Estimated by a model fitted to DFT

litharge-type SnO, interstitial Pt in charge state 0; estimated r2SCAN; rate-limiting migration barrier 0.81 eV
Ga2O3, Zn_Ga with a neighbouring V_Ga in the -3 charge state, β-phase; ML-HSE06; hopping barrier for long-range diffusion 2.2 eV
YF3 in Pnma, Ge interstitial in the 0 charge state, orthorhombic; ML-predicted r2SCAN; kinetic barrier to long-range diffusion 0.69 eV
GaAs in F-43m, Zr migration by the interstitial mechanism, zinc-blende, charge +4; ML-predicted r2SCAN; rate-limiting migration barrier 2.28 eV
monoclinic ZrO2, +1 state of Cr in interstitial configuration; estimated HSE06; migration energy 2.68 eV
SiC in P63mc, -2 state of Mo(C) diffusing via V(C), 4H; ML-predicted HSE06; migration energy 4.24 eV
ZnS in F-43m, -2 state of the Ti_Zn–V_Zn complex, zinc-blende; estimated r2SCAN; rate-limiting migration barrier 1.49 eV
bixbyite Y₂O₃, interstitial vanadium diffusion, q = +1; ML-HSE06 hybrid DFT; migration barrier 1.72 eV